A fitted model's guesses for known or invented materials

KNbO3/Y0.5Bi0.5GaO3 on SrTiO3(001) / an ML model of a dielectric-dependent hybrid + SOC (remark: this method failed a lab check) / hole barrier from the first layer into the second: -0.94 eV
β-Ga2O3/β-AlGaO3 on β-AlIn0.25Ga0.75O3(−201) / an ML model of a dielectric-dependent hybrid + SOC (remark: this method failed a lab check) / hole barrier from the first layer into the second: 0.18 eV
KTaO3/YAl0.5Sc0.5O3 on SrSnO3(001) / an ML model of a dielectric-dependent hybrid + SOC (remark: this method failed a lab check) / hole barrier from the first layer into the second: 0.07 eV
SrTi₀.₅Sn₀.₅O₃/PbHfO₃ heterojunction grown on LaScO₃(001) / an ML model of a dielectric-dependent hybrid + SOC (remark: this method failed a lab check) / hole barrier from the first layer into the second: -1.07 eV
BaTiO3/CaZrO3 on SrZr0.5Ti0.5O3(001) / an ML model of a dielectric-dependent hybrid + SOC (remark: this method failed a lab check) / hole barrier from the first layer into the second: 0.82 eV
KTaO3/Ba0.5Pb0.5Hf0.25Ti0.75O3 on LaScO3(001) / an ML model of a dielectric-dependent hybrid + SOC (remark: this method failed a lab check) / hole barrier from the first layer into the second: -0.56 eV
BaTiO₃/Bi₀.₅La₀.₅InO₃ heterojunction grown on SrHfO₃(001) / an ML model of a dielectric-dependent hybrid + SOC (remark: this method failed a lab check) / hole barrier from the first layer into the second: -0.34 eV
β-Al₀.₇₅In₀.₅Ga₀.₇₅O₃/β-Ga₁.₂₅Al₀.₇₅O₃ heterojunction grown on β-AlIn₀.₅Ga₀.₅O₃(010) / an ML model of a dielectric-dependent hybrid + SOC (remark: this method failed a lab check) / hole barrier from the first layer into the second: -0.02 eV
β-Al₀.₂₅In₀.₂₅Ga₁.₅O₃/β-In₀.₅Al₁.₅O₃ heterojunction grown on β-Ga₂O₃(010) / an ML model of a dielectric-dependent hybrid + SOC (remark: this method failed a lab check) / hole barrier from the first layer into the second: 0.24 eV
β-Al₁.₅In₀.₂₅Ga₀.₂₅O₃/β-Al₀.₂₅In₀.₂₅Ga₁.₅O₃ heterojunction grown on β-Al₀.₇₅In₀.₅Ga₀.₇₅O₃(010) / an ML model of a dielectric-dependent hybrid + SOC (remark: this method failed a lab check) / hole barrier from the first layer into the second: -0.22 eV
AgNbO₃/BiSc₀.₇₅Al₀.₂₅O₃ heterojunction grown on GdScO₃(001) / an ML model of a dielectric-dependent hybrid + SOC (remark: this method failed a lab check) / hole barrier from the first layer into the second: 0.02 eV
Sr0.5Pb0.5SnO3/BaSnO3 on BaZrO3(001) / an ML model of a dielectric-dependent hybrid + SOC (remark: this method failed a lab check) / hole barrier from the first layer into the second: 0.75 eV
Pb₀.₅Ca₀.₅HfO₃/SrHfO₃ heterojunction grown on La₀.₅Bi₀.₅ScO₃(001) / an ML model of a dielectric-dependent hybrid + SOC (remark: this method failed a lab check) / hole barrier from the first layer into the second: 1.52 eV
LaLuO₃/SrTiO₃ heterojunction grown on KTaO₃(001) / an ML model of a dielectric-dependent hybrid + SOC (remark: this method failed a lab check) / hole barrier from the first layer into the second: 0.14 eV
PbHfO₃/KNbO₃ heterojunction grown on SrZrO₃(001) / an ML model of a dielectric-dependent hybrid + SOC (remark: this method failed a lab check) / hole barrier from the first layer into the second: 0.49 eV
β-Al₀.₇₅In₀.₅Ga₀.₇₅O₃/β-Ga₀.₅Al₁.₅O₃ heterojunction grown on β-Al₁.₂₅Ga₀.₇₅O₃(001) / an ML model of a dielectric-dependent hybrid + SOC (remark: this method failed a lab check) / hole barrier from the first layer into the second: 0.54 eV
β-In₀.₂₅Al₀.₇₅GaO₃/β-Ga₀.₇₅Al₁.₂₅O₃ heterojunction grown on β-AlGaO₃(2̄01) / an ML model of a dielectric-dependent hybrid + SOC (remark: this method failed a lab check) / hole barrier from the first layer into the second: 0.43 eV
KNbO₃/Pb₀.₅Ba₀.₅TiO₃ heterojunction grown on YScO₃(001) / an ML model of a dielectric-dependent hybrid + SOC (remark: this method failed a lab check) / hole barrier from the first layer into the second: -0.80 eV
β-Al₀.₅In₀.₂₅Ga₁.₂₅O₃/β-Al₂S₃ heterojunction grown on β-Al₀.₅In₀.₅GaO₃(010) / an ML model of a dielectric-dependent hybrid + SOC (remark: this method failed a lab check) / hole barrier from the first layer into the second: -0.01 eV
KNbO₃/Sr₀.₅Pb₀.₅Hf₀.₅Ti₀.₅O₃ heterojunction grown on BaTiO₃(001) / an ML model of a dielectric-dependent hybrid + SOC (remark: this method failed a lab check) / hole barrier from the first layer into the second: -0.88 eV
PbGeO₃/NaSbO₃ heterojunction grown on Ba₀.₅Sr₀.₅TiO₃(001) / an ML model of a dielectric-dependent hybrid + SOC (remark: this method failed a lab check) / hole barrier from the first layer into the second: 1.51 eV
Na₀.₅K₀.₅TaO₃/LaSc₀.₅Ga₀.₅O₃ heterojunction grown on BiScO₃(001) / an ML model of a dielectric-dependent hybrid + SOC (remark: this method failed a lab check) / hole barrier from the first layer into the second: 0.02 eV
BiAlO₃/BaSn₀.₂₅Zr₀.₇₅O₃ heterojunction grown on PbSnO₃(001) / an ML model of a dielectric-dependent hybrid + SOC (remark: this method failed a lab check) / hole barrier from the first layer into the second: 1.02 eV
β-In0.25Ga1.75O3/β-Al0.75In0.5Ga0.75O3 on β-Al0.5In0.25Ga1.25O3(001) / an ML model of a dielectric-dependent hybrid + SOC (remark: this method failed a lab check) / hole barrier from the first layer into the second: -0.08 eV